Approximate values: calculated results with some random noise added.

Density functional theory with approximate DFT-HSE06 puts the metastable transition level below conduction band (-1/-2) for a silicon divacancy (Va_Si–Va_Si) in 3C-silicon carbide (remark: v_Si–v_Si(-2) can rearrange into a lower defect) at about 0.15 eV.
For Co migration by the vacancy mechanism in Ir (Fm-3m, fcc, on Ir's site, paired with a vacancy of Ir), the activation energy of diffusion at the approximate DFT-r2SCAN level of theory is about 4.12 eV.
The table lists the approximate DFT-HSE06 migration barrier (in all three dimensions) for Co migration by the interstitial mechanism in LiTaO3 (R3c, rhombohedral, charge +3) (remark: At the highest saddle the closed shell isn't the lowest electronic state; If the spin changes on the way, to 2 unpaired electrons, the barrier in r2SCAN could be as low as 1.93 eV; If the spin changes on the way, to 2 unpaired electrons, the barrier in HSE06 could be as low as 1.76 eV; If the spin changes on the way, to 4 unpaired electrons, the barrier in r2SCAN in the smaller cell could be as low as 2.35 eV) as 2.7 eV.
Using approximate DFT-r2SCAN, we find that the segregation energy at the deepest site for the Ti host with Pt solute at T = 750 K is about -0.79 eV.
Approximate DFT-HSE06 puts the migration barrier (in all three dimensions) for Mo diffusing interstitially in cuprite cuprous oxide (Pn-3m, q = +2) (remark: The search reached its limit of time before it had tried every likely hop, so a lower path is likelier than usual) at about 1.2 eV.
Approximate DFT-r2SCAN binding energy (positive if they attract) (As_N(+1) + C_Ga(+2) → As_N–C_Ga(+3)) for the As–C complex (As_N–C_Ga) in gallium nitride (remark: As_N–C_Ga can rearrange into a lower defect): 1.56 eV.
What does approximate DFT-HSE06 give for the segregation energy (from the interior of Ge) of the H interstitial at the interface between Ge and the Si(111) substrate (2D concentration of 1.95×10¹⁴ atoms per cm²)? about -0.11 eV.
For a system consisting of the Ta host with La solute at T = 650 K, the approximate DFT-r2SCAN segregation energy at the deepest site is -1.6 eV.
With the approximate DFT-HSE06 functional, the metastable transition level above valence band (-3/-4) for a vacancy of O next to a vacancy of O in wurtzite BeO (P63mc) (remark: v_O–v_O(-4) may not be converged) works out to about 8.40 eV.
Density functional theory with approximate DFT-r2SCAN puts the upper bound on the migration barrier (in all three dimensions) for S diffusing interstitially in rutile tin dioxide (P4_2/mnm, q = +2) at 1.58 eV.
The binding energy (positive if they attract) (between neutral defects) for the Si–vacancy complex (Si_As–Va_As) in gallium arsenide (remark: v_As can rearrange into a lower defect), according to approximate DFT-HSE06, is about 1.0 eV.
For a system consisting of an interfacial Fe impurity occupying the Al, Ga or In site in the In0.5Al0.5P-on-In0.5Ga0.5P(001) heterostructure (2D concentration of 1.55×10¹⁴ atoms per cm²), the approximate DFT-HSE06 segregation energy (from the interior of In0.5Ga0.5P) is about 0.01 eV.
When a Hf/β-Ga2O3(001) Schottky contact (remark: this method failed its lab check) is treated with approximate r²SCAN with HSE06 band edges, the hole barrier is about 3.9 eV.
If you need the binding energy (positive if they attract) (Fermi level at the conduction band's bottom) for As on Si's site next to In on Si's site in diamond cubic Si (Fd-3m), approximate DFT-HSE06 gives 0.8 eV.
Based on approximate DFT-HSE06, the segregation energy (from the interior of Si) for the Ge/Si(001) heterojunction with Al on an interfacial Ge or Si site (2D concentration of 1.69×10¹⁴ atoms per cm²) is estimated at -0.64 eV.
Evaluating the transition level above valence band (+1/0) for O on F's site next to Y on Ca's site in CaF2 (Fm-3m) with approximate PBE0 gives 3.6 eV.
The approximate DFT-HSE06 migration barrier (within the (0 0 1) plane) for Ca diffusing interstitially in ordered zinc-blende In0.5Ga0.5As (P-4m2, q = +2) is about 1.16 eV.
Result for a vacant N site (Va_N) in β-silicon nitride, approximate DFT-r2SCAN level, transition level above valence band (+3/+1): about -0.46 eV.
